Estimated by a model fitted to DFT

Task: estimate the ML-estimated HSE06 hybrid DFT result for the I_O-La_Hf associate in m-HfO₂ (remark: shallow levels aren't counted).
Answer: transition level above valence band (0/-2) 5.21 eV